Estimated by a model fitted to DFT

surrogate hybrid DFT (HSE06) gives a defect pair of an interstitial C atom and an interstitial Na atom in Si an E<sub>b</sub> (positive = bound) for n-type limit, E<sub>F</sub> = E<sub>c</sub> of 1.12 eV.

surrogate hybrid DFT (HSE06) gives Ge on Si's site next to Zn on Si's site in 4H-SiC (P63mc) an E<sub>b</sub> (positive = bound) for E<sub>F</sub> = E<sub>v</sub> + E<sub>g</sub>/2 of -0.08 eV.

surrogate hybrid DFT (HSE06) gives C on Hf's site next to W on Hf's site in monoclinic HfO2 (P21/c) an E<sub>b</sub> (positive = bound) for (C<sub>Hf</sub>–W<sub>Hf</sub>)<sup>3+</sup> from C<sub>Hf</sub><sup>+</sup> + W<sub>Hf</sub><sup>2+</sup> of 0.53 eV.